Estimates for ideal, clean interfaces

Within estimated r2SCAN+rVV10, MoSi₂(001) on a Rh(111) substrate is found to have an ideal work of separation of 5.21 J/m².

ZrTe(101̄1) on a K₂Se₃(100) substrate was studied in estimated r2SCAN+rVV10 (remark: this method failed a lab check: work of separation), where its ideal work of separation equals 2.56 J/m².

MgCu₂(111) on a Mg₂Sn(111) substrate was studied in estimated r2SCAN+rVV10 (remark: this method failed a lab check: work of separation), where its ideal work of separation equals 2.27 J/m².

In(110) on a ZrTe(112̄0) substrate was studied in estimated r2SCAN+rVV10, where its ideal work of separation equals 1.35 J/m².

Within estimated r2SCAN+rVV10, Pb(111)/Ti-terminated tetragonal perovskite-type PbTiO₃(100) (remark: this method failed a lab check: a work of adhesion's change between two substrates) is found to have an ideal work of separation of 0.5 J/m².

Within estimated r2SCAN+rVV10, Cu₁₅Si₄(110) on a CoGa(110) substrate is found to have an ideal work of separation of 3.01 J/m².

Al(111) on a Pr₂O₂Se(0001) substrate was studied in estimated r2SCAN+rVV10 (remark: this method failed a lab check: work of separation), where its ideal work of separation equals 1.16 J/m².

SrPd₅(0001) on a Mo(110) substrate was studied in estimated r2SCAN+rVV10, where its ideal work of separation equals 4.89 J/m².

Within estimated r2SCAN+rVV10, I41md NbP(001) on I41/a SrZnF4(001) (remark: this method failed a lab check: work of separation) is found to have an ideal work of separation of 1.39 J/m².

Within estimated r2SCAN+rVV10, hexagonal NbN(101̄0) on a Pt₂Te₃(0001) substrate is found to have an ideal work of separation of 0.4 J/m².

Li(100) on a Cr₂AlC(0001) substrate was studied in estimated r2SCAN+rVV10, where its ideal work of separation equals 2.19 J/m².

Within estimated r2SCAN+rVV10, ZrTe₃(101̄) on a ZrTe(101̄0) substrate is found to have an ideal work of separation of 0.49 J/m².

CuZn(110) on ThO2(111) (fluorite structure) was studied in estimated r2SCAN+rVV10 (remark: this method failed a lab check: a work of adhesion's change between two substrates), where its ideal work of separation equals 0.76 J/m².

Within estimated r2SCAN+rVV10, AgGaSe₂(103) on a CaSO₄(001) substrate is found to have an ideal work of separation of 0.29 J/m².

Within estimated r2SCAN+rVV10, F-43m AlP(110) on F-43m InSb(100) is found to have an ideal work of separation of 0.71 J/m².

K(110)/spinel-type ZnGa₂O₄(001) was studied in estimated r2SCAN+rVV10 (remark: this method failed a lab check: a work of adhesion's change between two substrates), where its ideal work of separation equals 1.09 J/m².